tetragonal GaMg2CuSe4 (space group I-42m), gallium-site vanadium by ML-r2SCAN with HSE06 band edges (remark: further charges may be stable) → (-/0) defect level above the top of the valence band 2.20 eV
monoclinic Sm2LiSbO6 (space group P2_1/c), Sb_{O} by ML-r2SCAN with HSE06 band edges (remark: further charges may be stable; 4f levels left out) → (-/0) defect level above the top of the valence band 3.72 eV